Estimated by a model fitted to DFT

{"compound": "Im-3m K(110) on P63/mcm Ti5Si3(10-10)", "method": "ML-r²SCAN+rVV10", "work of separation [J/m²]": 1.1}